These calculated values have been blurred a little, so none is exact

## C (carbon) in Fd-3m, vacancy
approximate hybrid DFT (HSE06) results
E(-1/0) - E_VBM: 1.98 eV

## La2O3 (lanthana) in P-3m1, migration of the F_O–v_O pair, hexagonal, charge state +1
approximate DFT (r2SCAN) results
remark: At the highest saddle the closed shell isn't the lowest electronic state; In r2SCAN a state with 2 unpaired electrons is lower at the lowest form or the saddle, and no path was calculated in it
migration energy for two-dimensional diffusion in the (0 0 1) plane: 1.57 eV

## bixbyite In2O3 in Ia-3, F on O's site next to Zn on In's site
approximate hybrid DFT (HSE06) results
pairing energy ((F_O-Zn_In)⁰ from F_O⁺¹ + Zn_In⁻¹, energy cost of separating the pair): 0.66 eV

## B4 zinc(II) oxide, vacancy-indium pair (v_O–In_Zn)
approximate hybrid DFT (HSE06) results
pairing energy (neutral pair from neutral constituents, energy cost of separating the pair): 0.75 eV

## monoclinic zirconium dioxide in P21/c, germanium-aluminum pair (Ge_Zr–Al_Zr)
approximate hybrid DFT (HSE06) results
E(-1/0) - E_VBM: 0.97 eV

## baddeleyite-type hafnia, strontium-nitrogen pair (Sr_Hf–N_O)
approximate hybrid DFT (HSE06) results
pairing energy ((N_O-Sr_Hf)⁺² from N_O⁺⁴ + Sr_Hf⁻², energy cost of separating the pair): 2.92 eV

## rutile germania, vacancy-antimony pair (v_O–Sb_Ge)
approximate hybrid DFT (HSE06) results
pairing energy (neutral pair from neutral constituents, energy cost of separating the pair): 1.38 eV

## wurtzite aluminum nitride, zirconium-sulfur pair (Zr_Al–S_N)
approximate hybrid DFT (HSE06) results
pairing energy ((S_N-Zr_Al)⁺² from S_N⁺¹ + Zr_Al⁺¹, energy cost of separating the pair): -0.65 eV

## rhombohedral LaAlO3 in R-3c, Ca on La's site next to Si on Al's site
approximate hybrid DFT (HSE06) results
E(0/+1) - E_VBM: 0.17 eV

## h-BN in P63/mmc, C on B's site next to C on B's site
approximate hybrid DFT (HSE06) results
pairing energy ((C_B-C_B)⁰ from C_B⁰ + C_B⁰, energy cost of separating the pair): -0.04 eV

## ordered Hf0.5Zr0.5O2 in Pc, titanium-lanthanum pair (Ti_Hf–La_Hf), ordered alloy
approximate hybrid DFT (HSE06) results
remark: the host may rearrange around La_Hf–Ti_Hf(+1); the host may rearrange around La_Hf(+1)
pairing energy ((La_Hf-Ti_Hf)⁺¹ from La_Hf⁺¹ + Ti_Hf⁰, energy cost of separating the pair): 0.44 eV

## diamond cubic Si in Fd-3m, S on Si's site next to S on Si's site
approximate hybrid DFT (HSE06) results
E_CBM - E(+1/+2): 0.47 eV

## α-quartz silicon dioxide, copper-carbon pair (Cu_i–C_O)
approximate hybrid DFT (HSE06) results
pairing energy (Fermi level in the middle of the gap, energy cost of separating the pair): 2.02 eV

## 4H-SiC in P63mc, Cl on C's site next to Ga on Si's site
approximate hybrid DFT (HSE06) results
pairing energy ((Cl_C-Ga_Si)⁺¹ from Cl_C⁺² + Ga_Si⁻¹, energy cost of separating the pair): 1.37 eV

## β-gallium(III) oxide, germanium-aluminum pair (Ge_Ga–Al_Ga)
approximate hybrid DFT (HSE06) results
pairing energy (neutral pair from neutral constituents, energy cost of separating the pair): -0.22 eV

## ZnTe (zinc telluride) in F-43m, Mo_i diffusion, zinc-blende, charge state 0
approximate hybrid DFT (HSE06) results
remark: The search reached its limit of time before it had tried every likely hop, so a lower path is likelier than usual; At the highest saddle the closed shell isn't the lowest electronic state; If the spin changes on the way, to 4 unpaired electrons, the barrier in r2SCAN could be as low as 0.58 eV; If the spin changes on the way, to 4 unpaired electrons, the barrier in HSE06 could be as low as 0.59 eV; If the spin changes on the way, to 2 unpaired electrons, the barrier in r2SCAN in the smaller cell could be as low as 1.16 eV
migration barrier for 3D diffusion: 2.4 eV